Within ML-r2SCAN+rVV10 with HSE06 band edges, interstitial H in Ta6O13(TeO3)2 in P63/m (in the growth that favours it most) (remark: further charges may be stable) is found to have a defect formation energy with E$_{F}$ halfway between the VBM and CBM of 0.1 eV. Within ML-r²SCAN, a neutral Ni vacancy in CoNi3Ga4 in I4/mmm (Ni-rich) is found to have a defect formation enthalpy ΔH$_{f}$ of 0.3 eV. Si0.75Ge0.25/Si0.59375Ge0.40625 on Si0.3125Ge0.6875(001) was studied in ML-HSE06 + SOC (remark: this method failed a lab check), where its CBM of Si$_{0.59375}$Ge$_{0.40625}$ relative to Si$_{0.75}$Ge$_{0.25}$ equals 0.2 eV. Within ML-r²SCAN, orthorhombic Sr$_{3}$CaSi$_{3}$AgWO$_{10}$ in Pbca, orthorhombic is found to have a bulk elastic modulus of 102 GPa. a-Si$_{18.1}$B$_{10.2}$Sr$_{7.9}$Ti$_{1.5}$O$_{62.3}$ was studied in ML-r2SCAN+rVV10 (remark: a learned potential made the glass), where its dens. equals 2.8 g/cm3. Within ML-HSE, Cr$_{\mathrm{Ti}}$ in monoclinic TiBa$_{2}$O$_{4}$ in P2$_{1}$/c, monoclinic (remark: further charges may be stable) is found to have a donor level (+/0) above E$_{v}$ of 2.6 eV. Within ML-r²SCAN, V$_{\mathrm{Pt}}^{×}$ in orthorhombic RhPt$_{8}$Ir$_{8}$Zr in Cmc2$_{1}$, orthorhombic (platinum-rich environment) is found to have a defect formation enthalpy ΔH$_{f}$ of 1.0 eV. The (100) surface of BaOs(PO4)2 in C2/m was studied in ML-r²SCAN, where its surface energy γ equals 0.8 J m-2. Fm-3m PbF2(111) on I-42d CuBS2(101) was studied in ML-r2SCAN+rVV10 with HSE06 band edges, where its VBM of PbF$_{2}$ relative to CuBS$_{2}$ equals -2.4 eV. Sb on Yb's site in LaYbYHfSe6 in R3 (in the growth that favours it most) was studied in ML-r2SCAN with HSE06 band edges (remark: further charges may be stable), where its defect formation energy with E$_{F}$ halfway between the VBM and CBM equals 0.6 eV. Within ML-r²SCAN, orthorhombic FrH$_{4}$Br in Pmmn, orthorhombic is found to have a hole effective mass of 2.4 m_0. Within ML-r2SCAN+rVV10 with HSE06 band edges, a hexagonal NiAs (10$\bar{1}$0)/rhombohedral Sb$_{2}$Te$_{3}$ (0001) stack (remark: this method failed a lab check) is found to have a Φ$_{Bn}$ of 0.0 eV.